Output of a DFT surrogate for known or invented materials (not first-principles results):

| Crystal | Functional | Rigid work of separation [J m⁻²] |
|---|---|---|
| SnSe2 monolayer/Ti(11-20) | ML-r²SCAN+rVV10 | 7.44 |
| InSe monolayer/RhTe2 | ML-r²SCAN+rVV10 | 0.29 |
| α-In2Se3 monolayer (octahedral In down)/NiSi2(110) | ML-r²SCAN+rVV10 | 0.71 |
| WSSe monolayer (S side down)/AuAl2(111) | ML-r²SCAN+rVV10 | 0.59 |
| BiOCl monolayer/VSe2 | ML-r²SCAN+rVV10 | 0.23 |
| arsenene monolayer/Pb(111) | ML-r²SCAN+rVV10 | 0.41 |
| MoSe2 monolayer/Mg(0001) | ML-r²SCAN+rVV10 | 0.50 |
| HfS2 monolayer/Ti2CCl2 | ML-r²SCAN+rVV10 | 0.24 |
| WSSe monolayer (Se side down)/Pd(100) | ML-r²SCAN+rVV10 | 1.32 |
| SnO monolayer/Nb(110) | ML-r²SCAN+rVV10 | 1.57 |
| ZrSe2 monolayer/Ir(110) | ML-r²SCAN+rVV10 | 1.85 |
| BiOBr monolayer/Al(111) | ML-r²SCAN+rVV10 | 0.29 |
| WSSe monolayer (S side down)/PtTe2 | ML-r²SCAN+rVV10 | 0.29 |
| monolayer PtTe2 on VS2 | ML-r²SCAN+rVV10 | 0.34 |
| WSSe monolayer (S side down)/HfSiS | ML-r²SCAN+rVV10 | 0.29 |
| phosphorene monolayer/TaSe2 | ML-r²SCAN+rVV10 | 0.30 |
| GeSe monolayer/Nb(110) | ML-r²SCAN+rVV10 | 4.53 |
| MoS2 monolayer/AuAl2(111) | ML-r²SCAN+rVV10 | 0.72 |
| monolayer Bi2Se3 on Au(100) | ML-r²SCAN+rVV10 | 0.76 |
| MoS2 monolayer/Cr(100) | ML-r²SCAN+rVV10 | 3.39 |
| phosphorene monolayer/Sc(0001) | ML-r²SCAN+rVV10 | 4.81 |
| PtTe2 monolayer/Au(100) | ML-r²SCAN+rVV10 | 1.06 |
| MoSSe monolayer (S side down)/Sc(10-10) | ML-r²SCAN+rVV10 | 4.03 |